Learned estimates of DFT results for possibly hypothetical materials (not calculations).

crystal; method; remark; n-type Schottky barrier height [eV]
P42/mnm V8N(100) on Pnma CaZrO3(100); ML-r2SCAN+rVV10 with HSE06 band edges; this method failed a lab check; 1.0